Estimates from a network trained on simulations (not calculations).

With ML-r2SCAN+U, we obtain for B2 Ni1 O6 Si1 in R-3, #148 an elastic shear modulus of 130 GPa.
With ML-hybrid DFT (HSE06), we obtain for C7H3O2N2Cl in P-1 a predicted band gap of 2.9 eV.
Calculations on Li8V6Zn6ClO24F in P-1 with ML-hybrid DFT (HSE06) yield a predicted band gap of 4.8 eV.
With ML-r2SCAN+U, we obtain for the (110) surface of InZrTaO6 in F-43m an ionization potential (IP) of 7.2 eV.